These calculated values have been blurred a little, so none is exact.

If you need the binding energy (positive if they attract) (between neutral defects) for the complex formed by a Ti dopant on a Hf site and a Zr dopant on a Hf site in m-HfO2, approximate HSE gives 0.40 eV.
In approximate HSE, the binding energy (positive if they attract) (between neutral defects) associated with the complex formed by a Fe dopant on a Ga site and a Mg dopant on a Ga site in beta-Ga2O3 (C2/m, monoclinic) is 0.31 eV.
Method: approximate HSE; property: binding energy (positive if they attract) (between neutral defects); structure: the complex formed by a Be dopant on an Al site and a Si dopant on an Al site in 2H-AlN; value: 4.9 eV.
The table lists the approximate HSE binding energy (positive if they attract) (between neutral defects) for the complex formed by a Zr dopant on a Si site and a Si vacancy defect in alpha-quartz SiO2 (P3_221, trigonal) (remark: Zr_Si–v_Si can rearrange into a lower defect) as about 2.3 eV.
The value we adopt for the approximate HSE binding energy (positive if they attract) (between neutral defects) of the complex formed by a Ga dopant on a Sn site and an In dopant on a Sn site in rutile SnO2 (remark: the host may rearrange around Ga_Sn–In_Sn(0)) is 1.12 eV.
In approximate HSE, the binding energy (positive if they attract) (between neutral defects) associated with the complex formed by an Al dopant on an Y site and a Hf dopant on an Y site in cubic Y2O3 is about 0.44 eV.
Property: binding energy (positive if they attract) (between neutral defects); system: the complex formed by a Sn dopant on a Ga site and an interstitial H atom in wurtzite GaN; approximate HSE value: 1.7 eV.
The entry for the complex formed by substitutional C and an interstitial Cr atom in diamond cubic Si (Fd-3m, cubic) records the approximate HSE binding energy (positive if they attract) (between neutral defects) as 0.1 eV.
